Rough figures, taken from calculations and perturbed at random.

For reference, the approximate r2SCAN+rVV10 with HSE06 band edges valence offset (film less substrate) for Fd-3m La2Zr2O7(110) on Fd-3m MgSc2S4(110) is -1.80 eV.
Note that the approximate r2SCAN+rVV10 with HSE06 band edges valence offset (film less substrate) for F-43m CdTe(110) on P42/mnm GeO2(100) is about 3.12 eV.
For P63/mmc YCuO2(11-22) on Fm-3m SnF3(100), the valence offset (film less substrate) at the approximate r2SCAN+rVV10 with HSE06 band edges level of theory is 1.8 eV.
If approximate r2SCAN+rVV10 with HSE06 band edges is used for orthorhombic ThS$_2$ (011)/rhombohedral Ba$_3$W$_2$O$_9$ (01-12), the resulting valence offset (film less substrate) is about 2.68 eV.
For the valence offset (film less substrate) for cubic BaS (100)/cubic RuSi (100), the approximate r2SCAN+rVV10 with HSE06 band edges value is -1.6 eV.
For reference, the approximate r2SCAN+rVV10 with HSE06 band edges valence offset (film less substrate) for cubic Bi$_4$Si$_3$O$_{12}$ (110)/cubic LaAlO$_3$ (110) is about 0.4 eV.
According to approximate r2SCAN+rVV10 with HSE06 band edges, the valence offset (film less substrate) for I4/mmm RbAgO(110) on P-1 HfZrO4(001) [baddeleyite (001)] equals about 0.01 eV.
The approximate r2SCAN+rVV10 with HSE06 band edges prediction for the valence offset (film less substrate) of cubic SiGe (110)/tetragonal HgCdTe$_2$ (100) [zincblende (110)] is about 1.3 eV.
Evaluating the valence offset (film less substrate) for R-3 CaPtF6(01-12) on P-4m2 Ga2AsP(100) [zincblende (110)] with approximate r2SCAN+rVV10 with HSE06 band edges gives -3.6 eV.
The approximate r2SCAN+rVV10 with HSE06 band edges value of the valence offset (film less substrate) for zinc-blende BN (100)/cubic KNiF$_3$ (100) is 2.1 eV.
Using approximate r2SCAN+rVV10 with HSE06 band edges, we find that the valence offset (film less substrate) for cubic Cu$_3$NbSe$_4$ (100)/cubic Ge (100) is about -1.41 eV.
The value we adopt for the approximate r2SCAN+rVV10 with HSE06 band edges valence offset (film less substrate) of orthorhombic Ag$_3$PS$_4$ (100)/half-Heusler ThNiSn (100) is -1.2 eV.
Question: For t-HfO$_2$ (001)/tetragonal LiOH (001), what is the valence offset (film less substrate) in approximate r2SCAN+rVV10 with HSE06 band edges? Answer: about 0.34 eV.
Approximate r2SCAN+rVV10 with HSE06 band edges | orthorhombic GdScO$_3$ (100)/pyrochlore-type La$_2$Zr$_2$O$_7$ (110) (remark: 4f levels left out) | valence offset (film less substrate) | -0.06 eV
Going by approximate r2SCAN+rVV10 with HSE06 band edges, the valence offset (film less substrate) for cubic ZrO$_2$ (110)/rhombohedral RbIO$_3$ (11-20) should be 0.33 eV.
When tetragonal ZnSnAs$_2$ (110)/rhombohedral RbPrSe$_2$ (10-11) (remark: 4f levels left out) is treated with approximate r2SCAN+rVV10 with HSE06 band edges, the valence offset (film less substrate) is 0.98 eV.
Property: valence offset (film less substrate); system: rhombohedral KLaO$_2$ (0001)/t-HfO$_2$ (101); approximate r2SCAN+rVV10 with HSE06 band edges value: 5.0 eV.
Evaluating the valence offset (film less substrate) for orthorhombic TaVO$_5$ (101)/cubic C (100) with approximate r2SCAN+rVV10 with HSE06 band edges gives about -1.7 eV.
